ML estimates for known or invented materials

ML-r2SCAN+rVV10 gives CrPSe$_3$S (space group C2/m) a conduction-band effective mass of 0.74 mₑ.

ML-r2SCAN+rVV10 gives As$_2$O$_5$ (space group C2/m) a conduction-band effective mass of 0.40 mₑ.

ML-r2SCAN+U+rVV10 predicts that TiBr2Cl (space group Amm2) has a conduction-band effective mass of 7.9 mₑ.

ML-r2SCAN+rVV10 predicts that C$_{14}$H$_{16}$F$_2$N$_2$O$_6$ (space group P$\bar{1}$) has a conduction-band effective mass of 6.2 mₑ.

ML-r2SCAN+rVV10 predicts that KLiPbO$_2$ (space group C2/m) has a conduction-band effective mass of 0.72 mₑ.

ML-r2SCAN predicts that K$_4$NaF$_5$ (space group I4/m) has a conduction-band effective mass of 0.55 mₑ.

ML-r2SCAN+rVV10 predicts that CaRh$_2$I$_8$ (space group C2/m) has a conduction-band effective mass of 1.14 mₑ.

ML-r2SCAN+U gives TlFePO4 (space group P21/c) a conduction-band effective mass of 1.47 mₑ.

ML-r2SCAN+U predicts that LaCu$_2$O$_4$ (space group Ima2) has a conduction-band effective mass of 1.84 mₑ.

ML-r2SCAN gives SrIrCuO$_6$ (space group C2) a conduction-band effective mass of 7.1 mₑ.

ML-r2SCAN+U+rVV10 predicts that K$_3$Mo$_2$Cl$_9$ (space group P6$_3$/m) has a conduction-band effective mass of 4.5 mₑ.

ML-r2SCAN predicts that CaMnPH (space group P4/nmm) has a conduction-band effective mass of 1.67 mₑ.